Learned estimates of DFT results for possibly hypothetical materials (not calculations):

Calculations on Na3Sc2BiSe6 in C2/m with ML-HSE06 yield an estimated band gap of 2.7 eV.
Calculations on AlAs0.5625P0.4375/In0.5625Al0.25Ga0.1875As0.1875P0.8125 on GaAs(001) with ML-HSE06 + SOC (remark: this method failed a lab check) yield an E_c(In0.5625Al0.25Ga0.1875As0.1875P0.8125) - E_c(AlAs0.5625P0.4375) of 0.3 eV.